Machine-learning estimates, not calculations

Crystal	Functional	Remark	Ideal work of separation [J/m^2]
indium monosulfide (010) deposited on cubic zinc sulfide (110)	estimated r2SCAN+rVV10	-	0.89
ruthenium (10-10) deposited on HoHg (110)	estimated r2SCAN+rVV10	-	3.61
P4/mmm K2PdCl4(201) on Pm-3m BaZrO3(110)	estimated r2SCAN+rVV10	-	0.45
cobalt disilicide (111) deposited on yttrium hexaboride (111)	estimated r2SCAN+rVV10	-	2.21
Fm-3m Pd(100) on Cmcm ScGe(111)	estimated r2SCAN+rVV10	-	3.86
palladium (110) deposited on Pd2Ge (10-10)	estimated r2SCAN+rVV10	-	3.43
P-1 HfZrO4(001) [baddeleyite (001)] on Fm-3m Cs2PtCl6(100)	estimated r2SCAN+rVV10	-	0.29
diyttrium carbide (10-14) deposited on tungsten disilicide (001)	estimated r2SCAN+rVV10	-	3.24
YNi2 (111) deposited on titanium disulfide (0001)	estimated r2SCAN+rVV10	this method failed a lab check: work of separation	2.55
yttrium antimonide (100) deposited on hafnium disulfide (0001)	estimated r2SCAN+rVV10	this method failed a lab check: work of separation	0.43
PdCu3 (110) deposited on ferroelectric orthorhombic hafnium oxide (100)	estimated r2SCAN+rVV10	this method failed a lab check: work of separation	1.32
disilicon dinitride oxide (100) deposited on scandium phosphate (110)	estimated r2SCAN+rVV10	-	1.93
germanium (110) deposited on magnesium antimonide (0001)	estimated r2SCAN+rVV10	-	1.08
nickel monosilicide (011) deposited on titanium ditelluride (0001)	estimated r2SCAN+rVV10	-	0.83
R-3m HgIn(01-12) on I4/mcm CuAl2(211)	estimated r2SCAN+rVV10	-	1.5
Pd7Se2 (001) deposited on lead iodide (0001) [4H polytype]	estimated r2SCAN+rVV10	this method failed a lab check: work of separation	0.47